Machine-learning estimates, not calculations

F-43m gallium arsenide (100)/R-3m copper aluminum oxide (01-12) | ML-estimated r²SCAN+rVV10 | work of separation (WoS): 0.8 J m⁻²
Fm-3m tantalum nitride (100)/R32 nickel subsulfide (10-11) | ML-estimated r²SCAN+rVV10 | work of separation (WoS): 1.9 J m⁻²
R-3m PdCoO2(0001)/R-3m lithium cobalt oxide (0001) | ML-estimated r²SCAN+rVV10 (remark: this method failed a lab check: work of separation) | work of separation (WoS): 2.1 J m⁻²
Pm-3m PrHg(111)/P63/mmc zirconium(10-10) | ML-estimated r²SCAN+rVV10 | work of separation (WoS): 2.4 J m⁻²
Pm-3m HoRh(111)/R-3m HgIn(10-14) | ML-estimated r²SCAN+rVV10 | work of separation (WoS): 2.6 J m⁻²
Cmcm Hf3AlN(010)/I41/amd tin(110) | ML-estimated r²SCAN+rVV10 | work of separation (WoS): 2.9 J m⁻²
Fm-3m tantalum carbide (100)/P63/mmc Ta2GaC(0001) | ML-estimated r²SCAN+rVV10 | work of separation (WoS): 4 J m⁻²
scandium(0001) on a zinc gallate (001) substrate | ML-estimated r²SCAN+rVV10 (remark: this method failed a lab check: a work of adhesion's change between two substrates) | interfacial cleavage energy: 3.2 J m⁻²
AgMg(110) on a magnesium oxide (110) substrate | ML-estimated r²SCAN+rVV10 (remark: this method failed a lab check: a work of adhesion's change between two substrates) | interfacial cleavage energy: 1.7 J m⁻²
P6422 TaSi2(10-10) on I41md NbP(001) | ML-estimated r²SCAN+rVV10 | work of separation (WoS): 4.2 J m⁻²
I4/mcm dihafnium silicide (101)/P63/mmc cadmium(0001) | ML-estimated r²SCAN+rVV10 | work of separation (WoS): 2.1 J m⁻²
P-6m2 tungsten carbide (10-11)/P63/mmc Pt2Si3(10-10) | ML-estimated r²SCAN+rVV10 | work of separation (WoS): 3.3 J m⁻²
Pnma platinum silicide (101)/F-43m indium antimonide (110) | ML-estimated r²SCAN+rVV10 (remark: this method failed a lab check: work of separation) | work of separation (WoS): 1.5 J m⁻²
Fd-3m Bi2Ru2O7(111) on Fm-3m Na2Se(111) | ML-estimated r²SCAN+rVV10 (remark: this method failed a lab check: work of separation) | work of separation (WoS): 0.7 J m⁻²
I41/amd tungsten monoboride (112)/F-43m copper(I) iodide (100) | ML-estimated r²SCAN+rVV10 (remark: this method failed a lab check: work of separation) | work of separation (WoS): 1.2 J m⁻²
Pm-3m SrZrO3(110) on Pm-3m BaZrO3(100) | ML-estimated r²SCAN+rVV10 | work of separation (WoS): 1.2 J m⁻²
Fm-3m KBr(100) on P21212 As2SO6(001) | ML-estimated r²SCAN+rVV10 | work of separation (WoS): 0.3 J m⁻²
Pnnm Zr2Se(110)/Im-3m lithium(100) | ML-estimated r²SCAN+rVV10 | work of separation (WoS): 1.5 J m⁻²
P63/mmc Mo2GaC(0001) on Pm-3m NbO(100) | ML-estimated r²SCAN+rVV10 | work of separation (WoS): 4.7 J m⁻²
Fm-3m gold(100)/Pm-3m VTc(110) | ML-estimated r²SCAN+rVV10 | work of separation (WoS): 3.9 J m⁻²
R-3c Ga2O3(01-12) on R-3c InBO3(10-11) | ML-estimated r²SCAN+rVV10 | work of separation (WoS): 1.3 J m⁻²
P6/mmm TiB2(0001) on P42/mnm MoO2(100) | ML-estimated r²SCAN+rVV10 | work of separation (WoS): 4.4 J m⁻²
P6/mmm ThNi2(10-11)/P2/c gadolinium tantalate (001) | ML-estimated r²SCAN+rVV10 (remark: this method failed a lab check: work of separation) | work of separation (WoS): 1.6 J m⁻²
P6/mmm BaAg5(11-21) on Pm-3m K3AuO(100) | ML-estimated r²SCAN+rVV10 (remark: this method failed a lab check: work of separation) | work of separation (WoS): 0.9 J m⁻²
Pm-3m FeNi3(110)/I4/mmm NbPd3(101) | ML-estimated r²SCAN+rVV10 | work of separation (WoS): 5.3 J m⁻²
Pm-3m ZrIr3(111) on I4/mcm Zr2Si(001) | ML-estimated r²SCAN+rVV10 | work of separation (WoS): 4.7 J m⁻²
I41md tantalum arsenide (101)/P21/m Ir4Si5(001) | ML-estimated r²SCAN+rVV10 | work of separation (WoS): 3 J m⁻²
P4/mmm TaRu(110)/P63mc copper(I) iodide (10-10) | ML-estimated r²SCAN+rVV10 (remark: this method failed a lab check: work of separation) | work of separation (WoS): 2.1 J m⁻²
I-4 trinickel phosphide (101)/R-3m bismuth(01-12) | ML-estimated r²SCAN+rVV10 | work of separation (WoS): 1.8 J m⁻²
Pm-3m Cu3Au(100)/P6/mmm LaZn5(10-10) | ML-estimated r²SCAN+rVV10 | work of separation (WoS): 3 J m⁻²
P21/m hexaindium heptasulfide (100)/R-3m Ca2AsI(0001) | ML-estimated r²SCAN+rVV10 | work of separation (WoS): 0.3 J m⁻²
Fm-3m Co(100) on P-6m2 WC(10-10) | ML-estimated r²SCAN+rVV10 | work of separation (WoS): 5 J m⁻²